Estimated by a model fitted to DFT

We ran surrogate r²SCAN+rVV10 on cubic HoTe(100) on an ε-Cu15Si4(100) substrate and found that its interface separation energy is 1.76 J m⁻².
We ran surrogate r²SCAN+rVV10 on P-421c Pd4S(001) on Pm-3m K3AuO(110) (remark: this method failed a lab check: work of separation) and found that its interface separation energy is 0.78 J m⁻².
We ran surrogate r²SCAN+rVV10 on hexagonal MgB2(10-11) on a Cu3Au-type VIr3(111) substrate and found that its interface separation energy is 3.69 J m⁻².
When cubic HfC(100) on a tetragonal CaMoO4(101) substrate is calculated with surrogate r²SCAN+rVV10 (remark: this method failed a lab check: work of separation), the interface separation energy is 0.91 J m⁻².
We ran surrogate r²SCAN+rVV10 on hexagonal NbSe2(0001) on a cubic Rb2PtCl6(111) substrate (remark: this method failed a lab check: work of separation) and found that its interface separation energy is 0.27 J m⁻².
We ran surrogate r²SCAN+rVV10 on monoclinic TaS3(10-2) on a hexagonal NbN(10-10) substrate and found that its interface separation energy is 0.35 J m⁻².
We ran surrogate r²SCAN+rVV10 on Fm-3m HfN(100) on I4/mmm Y2BiO2(103) and found that its interface separation energy is 1.62 J m⁻².
We ran surrogate r²SCAN+rVV10 on α-Al(111) on a cubic CsF(110) substrate (remark: this method failed a lab check: work of separation) and found that its interface separation energy is 0.64 J m⁻².
We ran surrogate r²SCAN+rVV10 on cubic Laves phase YNi2(111) on a cubic Si(111) substrate (remark: this method failed a lab check: work of separation) and found that its interface separation energy is 3.31 J m⁻².
We ran surrogate r²SCAN+rVV10 on I4/mmm MoSi2(001) on P21/c Ag2SiS3(001) (remark: this method failed a lab check: work of separation) and found that its interface separation energy is 1.15 J m⁻².
We ran surrogate r²SCAN+rVV10 on face-centered cubic Rh(100) on an orthorhombic Ni2Si(001) substrate and found that its interface separation energy is 4.83 J m⁻².
When Fm-3m YP(100) on C2/c NdB3O6(10-1) is calculated with surrogate r²SCAN+rVV10 (remark: this method failed a lab check: work of separation), the interface separation energy is 0.69 J m⁻².
We ran surrogate r²SCAN+rVV10 on Sr2TiO4(001) covered by In(101) (remark: this method failed a lab check: a work of adhesion's change between two substrates) and found that its work of interfacial separation per unit area is 0.72 J m⁻².
We ran surrogate r²SCAN+rVV10 on C2/m TaTe2(20-1) on Pnma Ni2Si(001) and found that its interface separation energy is 1.22 J m⁻².
We ran surrogate r²SCAN+rVV10 on I4/m XeIF7(001) on P4/nmm SmSF(001) and found that its interface separation energy is 0.35 J m⁻².
When NaCl-type TbTe(100) on a hexagonal LaSeF(10-12) substrate is calculated with surrogate r²SCAN+rVV10 (remark: this method failed a lab check: work of separation), the interface separation energy is 0.91 J m⁻².